Surrogate-model predictions

Q: What does ML-r²SCAN+rVV10 give for tetragonal Hf₃Si₂(100) on top of cubic copper(I) chloride (110) (remark: this method failed a lab check: work of separation)?
A: The work of separation W_sep is 2.53 J m⁻².

Q: What does ML-r²SCAN+rVV10 give for tetragonal V₃S(110) on top of cubic lead selenide (100) (remark: this method failed a lab check: work of separation)?
A: The work of separation W_sep is 1.45 J m⁻².

Q: What does ML-r²SCAN+rVV10 give for Pm-3m BaSnO3(110) on Fd-3m Co3O4(100)?
A: The work of separation W_sep is 1.8 J m⁻².

Q: What does ML-r²SCAN+rVV10 give for orthorhombic copper monotelluride (001) on top of tetragonal lead chlorofluoride (001) (remark: this method failed a lab check: work of separation)?
A: The work of separation W_sep is 0.27 J m⁻².

Q: What does ML-r²SCAN+rVV10 give for tetragonal NbPd₃(001) on top of cubic ruthenium ditelluride (100) (remark: this method failed a lab check: work of separation)?
A: The work of separation W_sep is 2.76 J m⁻².

Q: What does ML-r²SCAN+rVV10 give for cubic SrMg(110) on top of rhombohedral RbYS₂(10-14) (remark: this method failed a lab check: work of separation)?
A: The work of separation W_sep is 0.49 J m⁻².

Q: What does ML-r²SCAN+rVV10 give for tetragonal pentavanadium trisilicide (100) on top of cubic sodium fluoride (100) (remark: this method failed a lab check: work of separation)?
A: The work of separation W_sep is 1.37 J m⁻².

Task: estimate the ML-r²SCAN+rVV10 result for P42/mnm TaO2(110) on Cmce Bi2TeO6(110) (remark: this method failed a lab check: work of separation).
Answer: work of separation W_sep 2.64 J m⁻²

Q: What does ML-r²SCAN+rVV10 give for Ag(111) on SiC(10−10) (4H structure) (remark: this method failed its lab check)?
A: The work of separation W_sep is 2.09 J m⁻².

Task: estimate the ML-r²SCAN+rVV10 result for hexagonal hafnium diboride (0001) on top of hexagonal tungsten disulfide (0001) (remark: this method failed a lab check: work of separation).
Answer: work of separation W_sep 2.39 J m⁻²

Task: estimate the ML-r²SCAN+rVV10 result for cubic titanium carbide (100) on top of hexagonal Pm(0001).
Answer: work of separation W_sep 2.62 J m⁻²

Task: estimate the ML-r²SCAN+rVV10 result for I4/mcm Hf2Ge(112) on C2/c ZnSiO3(100) (remark: this method failed a lab check: work of separation).
Answer: work of separation W_sep 2.79 J m⁻²

Q: What does ML-r²SCAN+rVV10 give for tetragonal copper dialuminide (101) on top of cubic sodium(110)?
A: The work of separation W_sep is 1.2 J m⁻².

Q: What does ML-r²SCAN+rVV10 give for cubic strontium fluoride (110) on top of cubic yttrium nitride (100)?
A: The work of separation W_sep is 0.56 J m⁻².

Task: estimate the ML-r²SCAN+rVV10 result for cubic cobalt disilicide (111) on top of tetragonal strontium orthotitanate (001) (remark: this method failed a lab check: work of separation).
Answer: work of separation W_sep 1.1 J m⁻²

Q: What does ML-r²SCAN+rVV10 give for C2/c LaNbO4(22-1) on R-3m TlErS2(0001)?
A: The work of separation W_sep is 0.31 J m⁻².